Estimates, from a fitted model

# ML-estimated mean atomic volume [Å^3]; ML-estimated enthalpy of formation [eV/atom]; ML-estimated microhardness [gigapascals]
SmGeLaO5, 14.6 -3.2 6.2
AgInFe2, 15.7 0.09 2.93
Pr5Br8, 33 -1.9 1.48
Rb2GeMo3O8, 14.4 -2.1 7.8
SiCd, 20 0.09 2.72
In2Ga2Ag2Mo4S19, 23 -0.58 2.63
NiSrSb, 25 -0.73 3.17
Ir2LaSr3O9 (space group C2/c, no. 15), 14.0 -2.3 7.9
Mn3Rb2S4, 25 -1.2 1.53
SmAs3H5NO10, 11.7 -1.5 2.70
V2ScKBHO9, 13.0 -2.6 5.1
ZrIrTi, 17.7 -0.73 7.0
NbLaH9Se2S10N (space group P-1, no. 2), 17.6 -0.53 1.14
Co2Ba2F2OS2, 17.9 -2.3 3.77
EuMnSn0.15Ge2.85, 19.8 -0.47 4.30
InRb2Sb2, 41 -0.45 1.31